Estimates from a network trained on simulations for real and hypothetical materials (not simulated directly).

interface between Zn (0001) and CuAlO2 (01−12) (delafossite structure); ML-r²SCAN+rVV10 with HSE06 band edges; n-SBH 1.42 eV
V(110) on BaF2(111) (fluorite structure); ML-r²SCAN+rVV10 with HSE06 band edges; n-SBH 2.14 eV